Estimated by a model fitted to DFT

Within surrogate r²SCAN+rVV10, Im-3m V(110) on P63/mmc CuScO2(10-10) (remark: this method failed a lab check: work of separation) is found to have a work of separation of 3.06 J/m^2.

TiSe(10-10)/CaMg2As2(10-11) was studied in surrogate r²SCAN+rVV10 (remark: this method failed a lab check: work of separation), where its work of separation equals 0.34 J/m^2.

Within surrogate r²SCAN+rVV10, Fm-3m Ni(110) on Im-3m Mo(100) is found to have a work of separation of 4.51 J/m^2.

Within surrogate r²SCAN+rVV10, FePd(001)/Li2O(111) (remark: this method failed a lab check: work of separation) is found to have a work of separation of 1.3 J/m^2.

Within surrogate r²SCAN+rVV10, Yb(100)/GaP(100) (remark: this method failed a lab check: work of separation) is found to have a work of separation of 3.04 J/m^2.

Pm-3m HoRh(111) on R-3m BaNiF6(11-20) was studied in surrogate r²SCAN+rVV10 (remark: this method failed a lab check: work of separation), where its work of separation equals 4.66 J/m^2.

Within surrogate r²SCAN+rVV10, TaB2(0001)/PrHg(100) is found to have a work of separation of 3.71 J/m^2.

Fm-3m Au(100) on Pnnm NiSb2(101) was studied in surrogate r²SCAN+rVV10, where its work of separation equals 1.78 J/m^2.

Re(10-10)/NbB2(0001) was studied in surrogate r²SCAN+rVV10, where its work of separation equals 6.02 J/m^2.

Within surrogate r²SCAN+rVV10, Im-3m Mo(100) on P63/mmc Ti2GaN(0001) is found to have a work of separation of 4.7 J/m^2.

TiSi2(021) [Cmcm]/hexagonal CdSe(11-20) was studied in surrogate r²SCAN+rVV10 (remark: this method failed a lab check: work of separation), where its work of separation equals 0.8 J/m^2.

Within surrogate r²SCAN+rVV10, P63/mcm Hf5Si3(10-10) on Fm-3m Mg2Ge(110) (remark: this method failed a lab check: work of separation) is found to have a work of separation of 2.61 J/m^2.

Pnma Ni2Si(001) on R-3m LiRhO2(10-14) was studied in surrogate r²SCAN+rVV10 (remark: this method failed a lab check: work of separation), where its work of separation equals 2.35 J/m^2.

LaZn5(10-10)/Y4C5(010) was studied in surrogate r²SCAN+rVV10, where its work of separation equals 2.24 J/m^2.

Within surrogate r²SCAN+rVV10, I4/mcm Mo5Si3(110) on Pm-3m FeCo(110) is found to have a work of separation of 4.45 J/m^2.

NiMnSb(111)/CuAl(001) was studied in surrogate r²SCAN+rVV10, where its work of separation equals 2.9 J/m^2.

Within surrogate r²SCAN+rVV10, R-3m KNdTe2(0001) on R-3m Sr2NI(11-20) is found to have a work of separation of 0.37 J/m^2.

V5Si3(100)/Tc(10-10) was studied in surrogate r²SCAN+rVV10, where its work of separation equals 5.19 J/m^2.

Fm-3m BaTe(100) on P63mc CuI(11-20) was studied in surrogate r²SCAN+rVV10, where its work of separation equals 0.56 J/m^2.

Cmcm ScGe(111) on P6/mmm YCu5(10-10) was studied in surrogate r²SCAN+rVV10, where its work of separation equals 2.28 J/m^2.

Within surrogate r²SCAN+rVV10, Ru2Si(001)/MgGeP2(110) (remark: this method failed a lab check: work of separation) is found to have a work of separation of 3.02 J/m^2.

MgO(100)/K3AuO(100) was studied in surrogate r²SCAN+rVV10, where its work of separation equals 0.29 J/m^2.

Within surrogate r²SCAN+rVV10, Nd(0001)/AlN(11-20) (remark: this method failed a lab check: work of separation) is found to have a work of separation of 1.92 J/m^2.

Ag2F(01-11)/ZrTe(10-11) was studied in surrogate r²SCAN+rVV10, where its work of separation equals 2.51 J/m^2.

Within surrogate r²SCAN+rVV10, Ni3Sn4(20-1)/Pr2O2S(0001) (remark: this method failed a lab check: work of separation) is found to have a work of separation of 0.92 J/m^2.

Within surrogate r²SCAN+rVV10, Cmcm TiSi2(001) on Cmmm CdUO4(010) (remark: this method failed a lab check: work of separation) is found to have a work of separation of 1.64 J/m^2.

Pm-3m LaMg(110) on P4mm PbTiO3(210) was studied in surrogate r²SCAN+rVV10 (remark: this method failed a lab check: work of separation), where its work of separation equals 2.64 J/m^2.

Within surrogate r²SCAN+rVV10, MgB4(101)/Na2Te(111) is found to have a work of separation of 0.71 J/m^2.

Within surrogate r²SCAN+rVV10, NbSe2(0001)/CsAgO(110) (remark: this method failed a lab check: work of separation) is found to have a work of separation of 0.45 J/m^2.

Na2Te(111)/TiS2(0001) was studied in surrogate r²SCAN+rVV10, where its work of separation equals 0.38 J/m^2.

Within surrogate r²SCAN+rVV10, WC(10-11)/fcc Co(111) is found to have a work of separation of 4.6 J/m^2.

Within surrogate r²SCAN+rVV10, Pd3Te2(010)/Cr5B3(001) is found to have a work of separation of 3.8 J/m^2.